Estimates from a network trained on simulations (not first-principles results)

| Compound | Symmetry | Case | Functional | Antisite pair formation energy (nearby sites) [eV] |
|---|---|---|---|---|
| Sr5Ge3 | I4/mcm | Ge_Sr–Sr_Ge double antisite, charge: 0 | ML-r2SCAN | 3.71 |
| Pd2HgSnSe4 | I-42m | Pd_Hg–Hg_Pd double antisite, charge: 0 | ML-r2SCAN | 0.83 |
| Ti5RhIr4 | P4/mmm | Ir_Rh–Rh_Ir double antisite, charge: 0 | ML-r2SCAN | -0.08 |
| Sc3AsTe3 | I4_132 | Te_Sc–Sc_Te double antisite, charge: 0 | ML-r2SCAN | 5.63 |
| Ta4C3N | Pm-3m | C_N–N_C double antisite, charge: 0 | ML-r2SCAN | -0.30 |
| Ba2BiInTe5 | Cmc21 | Ba and Bi on each other's sites, charge: 0 | ML-r²SCAN+rVV10 | 0.91 |
| LuBiO4 | C2/c | Bi and Lu on each other's sites, charge: 0 | ML-r2SCAN | 1.30 |
| Sc2In2Ge9Ir6S13 | R-3 | Ir_S–S_Ir double antisite, charge: 0 | ML-r2SCAN | 3.33 |
| La4DyTm3S8 | P-3m1 | Dy_Tm–Tm_Dy double antisite, charge: 0 | ML-r²SCAN+rVV10 | -0.07 |
| ZnCuSiBPt10 | Cmmm | B_Pt–Pt_B double antisite, charge: 0 | ML-r2SCAN | 2.74 |
| Hf2MnPd | P4/mmm | Mn_Hf–Hf_Mn double antisite, charge: 0 | ML-r2SCAN | 1.29 |
| NaTl | Cmcm | Tl and Na on each other's sites, charge: 0 | ML-r2SCAN | 0.57 |
| Cu4NiHg2GeS8 | Pmn2_1 | Cu_Hg–Hg_Cu double antisite, charge: 0 | ML-r2SCAN | 0.15 |
| Sc2NiTiO6 | P2_1/c | Ni_Ti–Ti_Ni double antisite, charge: 0 | ML-r²SCAN+U | 0.50 |
| Be2V2O7 | C2/c | V and Be on each other's sites, charge: 0 | ML-r2SCAN | 2.67 |
| NiPdF6 | R-3 | Ni_Pd–Pd_Ni double antisite, charge: 0 | ML-r²SCAN+U | 2.06 |
| Gd6Si4O17 | P2/c | Si_Gd–Gd_Si double antisite, charge: 0 | ML-r2SCAN | 4.63 |
| Y3Fe2Al7 | R-3m | Fe and Al on each other's sites, charge: 0 | ML-r2SCAN | 0.87 |
| Ca2MgBiSb | Cmc2_1 | Mg_Sb–Sb_Mg double antisite, charge: 0 | ML-r²SCAN+rVV10 | 3.25 |
| Zr7SnMo16O64 | C2/m | Mo_Sn–Sn_Mo double antisite, charge: 0 | ML-r2SCAN | 2.30 |
| Pt3P4 | P-1 | Pt_P–P_Pt double antisite, charge: 0 | ML-r2SCAN | 2.89 |
| YGa7N8 | Cm | Ga_Y–Y_Ga double antisite, charge: 0 | ML-r2SCAN | -0.89 |
| RuRhTeO6 | P-31c | Rh_Te–Te_Rh double antisite, charge: 0 | ML-r2SCAN | 1.18 |
| BaAuSb2 | I4/mmm | Sb_Au–Au_Sb double antisite, charge: 0 | ML-r²SCAN+rVV10 | 1.39 |
| LaSbTe3 | R3m | Sb_La–La_Sb double antisite, charge: 0 | ML-r²SCAN+rVV10 | -0.08 |
| Y5SbTe4 | I4/mmm | Sb_Te–Te_Sb double antisite, charge: 0 | ML-r2SCAN | -0.04 |
| OsGeSi | P4mm | Ge and Os on each other's sites, charge: 0 | ML-r2SCAN | 3.63 |
| Hf6CoP2 | P-62m | Co_Hf–Hf_Co double antisite, charge: 0 | ML-r2SCAN | 3.15 |
| Cd4HgSe5 | C2/c | Cd_Hg–Hg_Cd double antisite, charge: 0 | ML-r2SCAN | -0.04 |
| VPd3 | Pm-3m | single Pd ↔ V site swap, charge: 0 | ML-r2SCAN | 0.29 |
| Y2Te2S | R-3m | Y_Te–Te_Y double antisite, charge: 0 | ML-r²SCAN+rVV10 | 6.97 |
| cerium oxyselenide | I4/mmm | Ce–Se exchange defect, charge: 0 | ML-r2SCAN | 8.66 |